compound & symmetry & case & method & remark & result \\
\hline
Cr$_2$SiOSe$_4$ & P2$_1$, No. 4 & (100) facet & ML-r2SCAN+rVV10 & - & surface energy 0.27 J/m² \\
K$_4$ZrTe$_4$ & P2$_1$/c, No. 14 & tellurium-site nitrogen (NTe) & ML-HSE06 & further charges may be stable & transition level above valence band (0/-1) 1.01 eV \\